Machine-learning estimates for real and hypothetical materials (not simulated directly):

a Pt3Si (110)/triclinic HfZrO4 (001) [baddeleyite (001)] stack was studied in ML-r2SCAN+rVV10 (remark: this method failed a lab check), where its separation work equals 1.60 J m-2.

Within ML-r2SCAN+rVV10, an InGaP2 (112) [zincblende (110)]/BaNiO3 (10-10) stack (remark: this method failed a lab check) is found to have a separation work of 0.61 J m-2.

Within ML-r2SCAN+rVV10, a ferroelectric orthorhombic ZrO2 (100)/TiSi2 (010) [Fddd] stack (remark: this method failed a lab check) is found to have a separation work of 1.76 J m-2.

Within ML-r2SCAN+rVV10, an In (101)/CaWO4 (001) stack (remark: this method failed a lab check) is found to have a separation work of 0.33 J m-2.